# Surrogate-model predictions for known or invented materials

ML-r²SCAN gives the CdV₂O₆ (201) surface (space group C2/m) a predicted surface band gap of 2.43 eV.